Calculated results with some random noise added

| Crystal | Symmetry | System | Functional | Remark | Result |
|---|---|---|---|---|---|
| diamond cubic silicon | Fd3̄m, no. 227 | platinum–boron complex (Pt_Si–B_Si) | approximate HSE06 | - | binding energy (positive if they attract) (B_Si(-1) + Pt_Si(+2) → B_Si–Pt_Si(+1)) 0.62 eV |
| θ-aluminium oxide | C2/m, no. 12 | migration of the S_O–V_O pair, q = +2 | approximate r²SCAN | - | migration barrier (along [0 1 0]) 2.34 eV |
| ordered Hf₀.₅Zr₀.₅O₂ | Pc, no. 7 | silicon–magnesium complex (Si_Hf–Mg_Hf), alloy in an ordered configuration | approximate HSE06 | the host may rearrange around Mg_Hf–Si_Hf(0); the host may rearrange around Mg_Hf(0) | binding energy (positive if they attract) (between neutral defects) 1.39 eV |
| 4H-SiC | P63mc | B on C's site next to Si on C's site | approximate HSE06 | - | transition level below conduction band (0/-1) 1.59 eV |